Estimated by a model fitted to DFT

SiC, Na_C–V_C complex, q = +1, 3C by surrogate r2SCAN => activation energy for migration 5.44 eV
Ge, substitutional Co on the Ge sublattice diffusing with a Ge vacancy, q = -2, diamond-cubic by ML-HSE06 => migration barrier 0.96 eV